# Predictions of a model fitted to DFT (not first-principles results)

[ML-r2SCAN+rVV10] melt-quenched amorphous BYSrSiOxNy (B:Y:Sr:Si = 42:29:19:10, O:N = 83:17) (remark: a learned potential made the glass): density ρ = 3.81 g/cm^3
[ML-r2SCAN] Ca10Zn5Mo3W2O30 in C2/m: CBM effective mass = 2.26 m_0
[ML-r2SCAN] Mg3Ti2Al2TcC in C2/m: ρ(300 K) = 56 uOhm cm
[ML-r2SCAN+rVV10] monolayer WSi2N4 on TaN(110): ideal work of separation (unrelaxed) = 1.11 J/m2
[ML-r2SCAN+U+rVV10] Fe7La3O10(OH)8 in P1: shear modulus of elasticity = 48.8 GPa
[ML-r2SCAN+U] BaMn2O4 in Pmmm: effective hole mass = 3.6 m_0
[ML-HSE06] Al2Ag2SnGeBr12 in C2/m: predicted VBM–CBM gap = 3.36 eV
[ML-r2SCAN+rVV10, quasi-harmonic to first order] Be2Zn7Te4Se5 in C2: mean linear thermal expansion coefficient at 300 K from r2SCAN = 8.2 ppm/°C
[ML-r2SCAN+rVV10] melt-quenched amorphous Si0.46B0.39Ba0.15O1.655 (remark: a learned potential made the glass): Young's modulus = 44.3 GPa
[ML-HSE06] BaInCuW10S22 in Aea2: predicted VBM–CBM gap = 1.66 eV
[ML-HSE06] thorium scandium sulfide Th5ScS6 in C2/m: predicted VBM–CBM gap = 0.00 eV
[ML-r2SCAN+rVV10 with HSE06 band edges] SnGe7Te8 in R3m, Co on Sn's site (remark: further charges may be stable): (+1/0) CTL above the VBM = 0.01 eV